Machine-learning estimates, not calculations

Within surrogate r²SCAN+rVV10, an IrGe (101)/Bi₂SiO₅ (110) junction (remark: this method failed a lab check: work of separation) is found to have a work of interfacial separation of 1.22 J/m2.

Within surrogate r²SCAN+rVV10, an ErSb (100)/ZnCr₂O₄ (100) junction (remark: this method failed a lab check: work of separation) is found to have a work of interfacial separation of 2.07 J/m2.